Approximate values from a learned model (not simulated directly):

With an ML model of a learned potential, we obtain for Al0.48Mg0.33Sr0.19O1.24 glass a mass density of 3.26 g/cc.
Calculations on SiMgOxNy glass (Si:Mg = 90:10, O:N = 86:14) with an ML model of a learned potential yield a mass density of 2.40 g/cc.
With an ML model of a learned potential, we obtain for AlSiOxNy glass (Al:Si = 66:34, O:N = 83:17) a mass density of 2.79 g/cc.
With an ML model of a learned potential, we obtain for amorphous As48Ge17S29Se6 a mass density of 3.81 g/cc.
Calculations on Y0.48Si0.27Sc0.25O1.635 glass with an ML model of a learned potential yield a mass density of 4.20 g/cc.
With an ML model of a learned potential, we obtain for Ga0.53Y0.34Sc0.13O1.5 glass a mass density of 4.57 g/cc.
Calculations on SiScOxNy glass (Si:Sc = 66:34, O:N = 72:28) with an ML model of a learned potential yield a mass density of 2.95 g/cc.
Calculations on Ge0.95Ti0.05O2 glass with an ML model of a learned potential yield a mass density of 3.13 g/cc.
With an ML model of a learned potential, we obtain for Sn0.03As0.15S0.82 glass a mass density of 2.44 g/cc.
With an ML model of a learned potential, we obtain for Al0.44Si0.32Ta0.24O1.9 glass a mass density of 3.81 g/cc.
Calculations on Ge0.4Te0.42S0.18 glass with an ML model of a learned potential yield a mass density of 4.75 g/cc.
Calculations on Si0.31As0.08Te0.36Se0.25 glass with an ML model of a learned potential yield a mass density of 3.84 g/cc.
Calculations on amorphous Si16Ge12Se50S22 with an ML model of a learned potential yield a mass density of 2.99 g/cc.
Calculations on amorphous Ge21Si10Sb12Se32S25 with an ML model of a learned potential yield a mass density of 3.80 g/cc.
Calculations on Si0.29Sb0.05Te0.49Se0.17 glass with an ML model of a learned potential yield a mass density of 4.13 g/cc.
Calculations on Si0.77Al0.15Ta0.08O1.965 glass with an ML model of a learned potential yield a mass density of 2.62 g/cc.
With an ML model of a learned potential, we obtain for Ta0.36Sc0.33Te0.31O2.015 glass a mass density of 5.39 g/cc.
Calculations on TaSiAlSrOxNy glass (Ta:Si:Al:Sr = 64:20:10:6, O:N = 83:17) with an ML model of a learned potential yield a mass density of 5.87 g/cc.
With an ML model of a learned potential, we obtain for GaAlYOxNy glass (Ga:Al:Y = 44:33:23, O:N = 64:36) a mass density of 4.22 g/cc.
Calculations on SiAlYOxNy glass (Si:Al:Y = 51:37:12, O:N = 60:40) with an ML model of a learned potential yield a mass density of 3.18 g/cc.
With an ML model of a learned potential, we obtain for amorphous As51Al49 oxynitride with 12% N a mass density of 3.52 g/cc.
Calculations on Ge0.31Sb0.23S0.46 glass with an ML model of a learned potential yield a mass density of 4.03 g/cc.
With an ML model of a learned potential, we obtain for Si0.41Y0.28La0.17Sc0.14O1.705 glass a mass density of 4.19 g/cc.
Calculations on MgSiSrOxNy glass (Mg:Si:Sr = 48:36:16, O:N = 79:21) with an ML model of a learned potential yield a mass density of 3.18 g/cc.